compound  space group  case  method  remark  result
strontium subnitride(01-13)  P-3m1  -  ML-r2SCAN meta-GGA  -  surface energy σ 0.45 J/m^2
nickel tungstate  P2/c  O vacancy migration, ion charge: -2, path: the easiest  ML-HSE06 on a learned potential's paths  -  activation energy for migration 1.34 eV
O5PrScSi(110)  P-1  from the bulk band edges  ML-HSE06 hybrid DFT  4f levels left out  ionization potential 7.77 eV
a-Ta0.81Y0.12Al0.07Ox  -  -  ML-r2SCAN meta-GGA  a learned potential made the glass  low-frequency dielectric constant 17.6
hexagonal GaS (0001)/NiMg2Sb2 (0001) [P-3m1] stack  -  -  ML-r2SCAN+rVV10 with HSE06 band edges  -  valence band offset ΔEv (positive if lower in NiMg2Sb2) -1.90 eV
Cs3CaMg2F9  P-3m1  -  ML-HSE06 hybrid DFT  -  estimated band-gap energy 9.20 eV
ErPd3Se4(211)  Pm-3n  -  ML-r2SCAN meta-GGA  -  E_ads(F) from r2SCAN -1.03 eV
Fm-3m Al(100) on Pm-3m HoTl(100)  -  -  ML-r2SCAN+rVV10  this method failed a lab check  work of separation 2.72 J/m^2
Im-3m Ta(100) on Fm-3m RaF2(110)  -  -  ML-r2SCAN+rVV10 with HSE06 band edges  this method failed a lab check  n-type Schottky barrier 1.36 eV
CuHf8Pt3  C222  -  ML-r2SCAN meta-GGA  -  ωp 2.64 eV
amorphous Ti61Ta39 oxide  -  -  ML-r2SCAN meta-GGA  a learned potential made the glass  low-frequency dielectric constant 25.3
orthorhombic KO (010) with a tetragonal AgIn5Se8 (001) overlayer  -  -  ML-r2SCAN+rVV10  this method failed a lab check  work of separation 0.45 J/m^2
ZrC  P-6m2  (10-10) surface  ML-RPBE  -  adsorption energy of CH3 calculated with the RPBE functional -0.05 eV
cubic RbCl (100) with an orthorhombic PdGe (111) overlayer  -  -  ML-r2SCAN+rVV10  this method failed a lab check  work of separation 0.40 J/m^2
OB9N  R-3m  neutral N vacancy, N-rich  ML-r2SCAN meta-GGA  -  E_form 5.87 eV
CuO6RuZr(110)  P42nm  -  ML-r2SCAN meta-GGA  -  WF 6.47 eV